Estimated by a model fitted to DFT

wurtzite ZnO [P63mc], Al on Zn's site next to interstitial Li
functional: estimated HSE06 hybrid DFT
binding energy of the complex (EF at the VBM, positive means attraction): -0.59 eV

monoclinic ZrO₂, nitrogen dopant on an oxygen site adjacent to a tungsten dopant on a zirconium site (NO–WZr)
functional: estimated HSE06 hybrid DFT
binding energy of the complex ((N_O-W_Zr) (q = 0) from N_O (q = -1) + W_Zr (q = +1), positive means attraction): 0.75 eV

wurtzite GaN [P6₃mc], aluminum dopant on a gallium site adjacent to a lanthanum dopant on a gallium site (AlGa–LaGa)
functional: ML-predicted HSE06 hybrid DFT
binding energy of the complex (neutral defects, positive means attraction): 0.07 eV

monoclinic HfO2 [P21/c], Sc on Hf's site next to interstitial Ni
functional: estimated HSE06 hybrid DFT
binding energy of the complex ((Sc_Hf-Niᵢ) (q = 0) from Sc_Hf (q = -1) + Niᵢ (q = +1), positive means attraction): 0.57 eV

β-Ga₂O₃ [C2/m], indium dopant on a gallium site adjacent to a lithium dopant on a gallium site (InGa–LiGa)
functional: ML-predicted HSE06 hybrid DFT
binding energy of the complex (neutral defects, positive means attraction): 0.08 eV

α-SnO, tungsten dopant on a tin site adjacent to an yttrium dopant on a tin site (WSn–YSn)
functional: ML-predicted HSE06 hybrid DFT
binding energy of the complex ((W_Sn-Y_Sn) (q = +1) from W_Sn (q = 0) + Y_Sn (q = +1), positive means attraction): 0.17 eV

wurtzite AlN [P6₃mc], carbon dopant on a nitrogen site adjacent to a niobium dopant on an aluminum site (CN–NbAl)
functional: ML-estimated HSE06 hybrid DFT
binding energy of the complex ((C_N-Nb_Al) (q = +1) from C_N (q = -1) + Nb_Al (q = +2), positive means attraction): 2.03 eV

4H-SiC, tin dopant on a carbon site adjacent to oxygen at an interstitial site (Sn_C–Oᵢ)
functional: ML-estimated HSE06 hybrid DFT
binding energy of the complex (EF at midgap, positive means attraction): 0.35 eV

quartz (SiO₂) [P3₂21], nitrogen dopant on an oxygen site adjacent to carbon at an interstitial site (N_O–Cᵢ)
functional: estimated HSE06 hybrid DFT
binding energy of the complex (neutral defects, positive means attraction): 3.19 eV

h-BN, sodium dopant on a boron site adjacent to a vacancy on the boron sublattice (NaB–VB)
functional: surrogate HSE06 hybrid DFT
binding energy of the complex (EF at the CBM, positive means attraction): -1.09 eV

diamond cubic Si [Fd-3m], Au on Si's site next to F on Si's site
functional: ML-predicted HSE06 hybrid DFT
binding energy of the complex ((Au_Si-F_Si) (q = +2) from Au_Si (q = 0) + F_Si (q = +2), positive means attraction): 2.17 eV

alpha-Al2O3 [R-3c], F on O's site next to O on Al's site
functional: estimated HSE06 hybrid DFT
binding energy of the complex ((F_O-O_Al) (q = +4) from F_O (q = +1) + O_Al (q = +3), positive means attraction): -0.05 eV

cubic diamond (C), arsenic on a lattice site adjacent to lithium at an interstitial site (As_C–Liᵢ)
functional: ML-predicted HSE06 hybrid DFT
binding energy of the complex (neutral defects, positive means attraction): 3.31 eV

zinc-blende CdTe [F-43m], gallium dopant on a cadmium site adjacent to nickel at an interstitial site (Ga_Cd–Niᵢ)
functional: surrogate HSE06 hybrid DFT
binding energy of the complex ((Ga_Cd-Niᵢ) (q = +1) from Ga_Cd (q = +1) + Niᵢ (q = 0), positive means attraction): 0.13 eV

periclase (MgO), lanthanum dopant on a magnesium site adjacent to hydrogen at an interstitial site (La_Mg–Hᵢ)
functional: ML-estimated HSE06 hybrid DFT
binding energy of the complex (neutral defects, positive means attraction): 3.29 eV

bixbyite In2O3 [Ia-3], interstitial Mn next to interstitial N
functional: surrogate HSE06 hybrid DFT
binding energy of the complex ((Mnᵢ-Nᵢ) (q = +2) from Mnᵢ (q = +2) + Nᵢ (q = 0), positive means attraction): 1.53 eV

beta-Si3N4 [P63/m], Se on N's site next to Ti on Si's site
functional: estimated HSE06 hybrid DFT
binding energy of the complex (neutral defects, positive means attraction): 2.46 eV

ZB GaAs, iron dopant on a gallium site adjacent to chromium at an interstitial site (Fe_Ga–Crᵢ)
functional: ML-estimated HSE06 hybrid DFT
binding energy of the complex ((Fe_Ga-Crᵢ) (q = 0) from Fe_Ga (q = -1) + Crᵢ (q = +1), positive means attraction): 0.75 eV

ceria (CeO2) [Fm-3m], Na on Ce's site next to Si on O's site
functional: surrogate HSE06 hybrid DFT
binding energy of the complex ((Na_Ce-Si_O) (q = +3) from Na_Ce (q = -3) + Si_O (q = +6), positive means attraction): 4.2 eV